Neural-network predictions for real and hypothetical materials (not first-principles results)

* Fe2Mg3N8Rh2Zn3 [P-1, #2]: ML-r2SCANh estimated band gap Eg 0.76 eV
* ClErO [Pmmn, #59]: ML-r2SCAN+rVV10 (remark: 4f levels left out) estimated band gap Eg 5.49 eV
* Ca2AgAl7 [P-4m2]: ML-r2SCAN+rVV10 estimated band gap Eg 0.00 eV
* ordered Zr0.25Ti0.75Au3 [R-3m, #166]: ML-DFT-r2SCAN estimated band gap Eg 0.00 eV